* Si$_{15.5}$Al$_{8.5}$Zr$_{8.5}$Sr$_{4.4}$O$_{59.4}$N$_{3.8}$ glass: ML-r2SCAN+rVV10 (remark: a learned potential made the glass) dens. 3.5 g cm⁻³
* K4Nb2S11 in Pca21: ML-r2SCAN and r2SCAN+rVV10 static ε$_{r}$ 8
* monoclinic double perovskite Sr$_{2}$YbNbO$_{6}$: ML-QSGW estimated band-gap energy 6.7 eV
* Fe2Sn in P-3m1, (0001) surface: ML-BEEF-vdW, on RPBE's structures E$_{ads}$(N) from BEEF-vdW 0.2 eV
* HfO(NO$_{3}$)$_{2}$ in #71: ML-r2SCAN+rVV10 shear elastic modulus 13 GPa
* KTa$_{x}$Nb$_{1-x}$O$_{3}$ (x = 0.75)/KNbO$_{3}$ interface, (001) orientation, at the in-plane lattice constant of BaTiO$_{3}$: an ML model of a dielectric-dependent hybrid + spin-orbit coupling (remark: this method failed a lab check) VBO (first layer − the second layer) -0.2 eV
* amorphous SiO2/HfO2 with an oxide layer of 75% Ba and 25% P: ML-DFT (r2SCAN) (remark: a learned potential made the glass; this method failed a lab check; the HfO2 is largely crystalline) threshold voltage shift ΔV$_{th}$ -1.18 V
* La$_{2}$TiSe$_{5}$ in #62, Ti on the La site (Ti$_{\mathrm{La}}$): ML-r2SCAN with HSE06 band edges (remark: further charges may be stable) charge-state transition level (+/0) referenced to the VBM 0.5 eV
* a-Al$_{0.7}$Tm$_{0.3}$O$_{1.5}$/4H-SiC: ML-r2SCAN with hybrid band edges (remark: a learned potential made the glass; this method failed a lab check; 4f levels left out) conduction-band offset ΔE$_{c}$ (insulator minus the semiconductor) 0.8 eV
* GaAl$_{2}$Si$_{2}$As$_{3}$(21$\bar{3}$0) slab in #186: ML-r2SCAN+rVV10 surface energy γ 1.1 J m-2
* ZrO$_{2}$(100) slab in #62: ML-DFT (r2SCAN) ionisation energy 7.4 eV
* antimony-phosphorus-tellurium glass (56 at.% Sb, 24 at.% P and 20 at.% Te): ML-r2SCAN+rVV10 (remark: a learned potential made the glass) ΔE$_{form}$ 0.1 eV atom⁻¹
* 1L-PtTe$_{2}$ in contact with VTe$_{2}$: ML-r2SCAN+rVV10 with HSE06 band edges (remark: this method failed a lab check) electron Schottky barrier 0.8 eV
* SnS in #62, migration of the Sn vacancy, ion charge: 2, path: the easiest: ML-HSE06 on a learned potential's paths migration barrier 0.8 eV
* LuFe2Si in Pnma, (301) surface: ML-DFT-PBEsol work function 3.9 eV
* PdTh$_{3}$Te$_{2}$(100) slab in #12: ML-r2SCAN+rVV10 work function 3.5 eV